Learned estimates of DFT results for real and hypothetical materials.

With ML-r2SCAN+rVV10, we obtain for the Al₂O₃(112̄0) (corundum type)/Na(110) interface (remark: this method failed a lab check) an interface separation energy of 0.78 J/m².
With ML-DFT-HSE06, we obtain for the Na₂(S₂)F₂(111̄) surface [C2/m, no. 12] (from the bulk band edges) a VBM depth below vacuum of 5.68 eV.
Calculations on Cl on O's site in ZnSc2O4 [Fd-3m] (in the growth that favours it most) with ML-r2SCAN with HSE06 band edges (remark: further charges may be stable) yield an E_form (E_F at midgap) of 0.81 eV.
With ML-DFT-r2SCAN, we obtain for the SrPdCd₄(001) surface [Cmcm, no. 63] a work function φ of 3.51 eV.
With ML-DFT-r2SCAN, we obtain for Cd₃AsBr₃ [Cmc2₁, no. 36] a K_0 of 19.8 GPa.
With ML-DFT-r2SCAN, we obtain for the Ca₄IrSn(100) surface [C2/c, no. 15] a surface energy of 0.61 J/m².
With ML-DFT-PBEsol, we obtain for the (105) surface of RhAu2Hg2Ga2 [I4/mmm] a work function φ of 4.60 eV.
With ML-r2SCAN+rVV10, we obtain for body-centered cubic W(110)/cubic TaC(100) (remark: this method failed a lab check) a work of separation per unit area of 4.07 J/m².
With ML-DFT-r2SCAN, we obtain for MgSnGa₆ [P4/mmm, no. 123] an E_f of 0.10 eV/atom.
With ML-r2SCAN+rVV10 with HSE06 band edges, we obtain for the orthorhombic LaOS(201)/hexagonal WSe₂(0001) heterojunction a valence band step from WSe₂ to LaOS of 0.37 eV.
With ML-DFT-r2SCAN, we obtain for the (21-30) surface of Zr2Mn4H3 [P6/mmm] a surface energy of 1.74 J/m².
With ML-r2SCAN with HSE06 band edges, we obtain for a missing lutetium atom (v_Lu) in KNaLu₂Mg₁₂S₁₆ [P3̄m1, no. 164] (remark: further charges may be stable) a trap level E_t − E_v (0/-1) of 0.95 eV.
Calculations on PbZr0.25Ge0.75O3/AgTaO3 on KTaO3(001) with an ML model of a dielectric-dependent hybrid with spin–orbit coupling (remark: this method failed a lab check) yield a conduction band step from PbZr₀.₂₅Ge₀.₇₅O₃ to AgTaO₃ of 0.06 eV.
With ML-DFT-r2SCAN, we obtain for Bi₄Ti₃O₁₂ [P1, no. 1] a shear modulus μ of 49 GPa.
Calculations on the sulfur self-interstitial (Sᵢ) in RbGaS₂ [R3̄m, no. 166] with ML-DFT-HSE06 (remark: further charges may be stable) yield a trap level E_t − E_v (0/-1) of 2.21 eV.
With ML-r2SCAN+rVV10, we obtain for amorphous W66Lu34 oxide (remark: a learned potential made the glass) a gravimetric density of 6.49 g/cm³.